# Estimates from a network trained on simulations

formula	space group	functional	remark	result
Ti(0001) on Mo-ended MoC(0001) (tungsten carbide structure)	-	ML-r²SCAN+rVV10	this method failed a lab check	work of interfacial separation per unit area 5.11 J/m^2
BaY2Bi2F (001)	P4/mmm, #123	ML-r²SCAN+rVV10	-	vacuum work function 1.83 eV
Mg5CBi2 (112)	P4/mmm, #123	ML-RPBE	-	RPBE ΔE_ads(*N) -0.31 eV
La4CoAu (22-1)	C2/c, #15	ML-RPBE	-	RPBE ΔE_ads(*C) 1.68 eV